However they are worded, all statements below give machine-learned estimates of the named method's results, not calculations or measurements. Some random noise has been added.

Going by ML-predicted DFT (r2SCAN), the work of separation (relaxed, with the impurity staying on whichever surface gives the lower energy) for the Ta(110)/scheelite-structured LiYF₄(101) junction incorporating hydrogen at a coverage of 1/2 ML (remark: not checked against measurements) should be 0.6 J m⁻².
For a layer of Ir(111) on a substrate of delafossite-structured PtCoO₂(011̄2) with hydrogen at a dose of 4.3e14 cm^-2 sandwiched between them (remark: not checked against measurements), the relaxed work of separation at the ML-predicted DFT (r2SCAN) level of theory is 1.5 J m⁻².
With the ML-predicted r2SCAN+rVV10 functional, the relaxed film-substrate work of separation for TiAl(101) in contact with ZrO2-terminated cubic perovskite-structured BaZrO₃(001) across an interface containing nitrogen at an areal density of 9.7 nm^-2 (remark: this method failed a lab check: a work of adhesion's change between two substrates) works out to about 1.5 J m⁻².
Within ML-predicted r2SCAN+rVV10, the relaxed interfacial work of separation for the Hf(0001)/ZrO₂(210) (polar orthorhombic hafnia type) interface after the addition of a sheet density of 9.5e14 chlorine atoms per cm² (remark: this method failed a lab check: a work of adhesion's change between two substrates) comes to 0.37 J m⁻².
The ML-predicted r2SCAN+rVV10 functional places the work of separation (relaxed, with the impurity staying on whichever surface gives the lower energy) for an overlayer of W(110) on rock salt-structured NbN(110) with a sheet density of 9.7e14 sulfur atoms per cm² at the buried interface (remark: this method has passed no lab check, and failed one on pairs that react) at 1.70 J m⁻².
The ML-predicted DFT (r2SCAN) prediction for the relaxed adhesion energy (work per area to split the interface, minimized over which surface keeps the impurity) of the interface between Sn(100) and rock salt-structured NbC(001) containing carbon at an areal density of 6.4 nm^-2 (remark: not checked against measurements) is about 1.2 J m⁻².
System: molybdenum disilicide-structured MoSi₂(001) covered first with carbon at 6.8 atoms per nm² and then with Tl(0001) (remark: this method has passed no lab check, and failed one on pairs that react); functional: ML-predicted r2SCAN+rVV10; relaxed work of adhesion: 1.1 J m⁻².
In the case of a layer of V(110) on a substrate of rhombohedral perovskite-structured LaAlO₃(112̄0) with 11.1 boron atoms per square nanometre sandwiched between them (remark: this method failed a lab check: a work of adhesion's change between two substrates), the work of separation after relaxation from ML-predicted r2SCAN+rVV10 is about 1.9 J m⁻².
We report the ML-predicted r2SCAN+rVV10 relaxed work of separation (impurity left on the energetically preferred surface) for an interface holding a sheet density of 1.3e15 fluorine atoms per cm² between In(101) and rock salt-structured TiN(110) (remark: this method has passed no lab check, and failed one on pairs that react) as about 0.51 J m⁻².
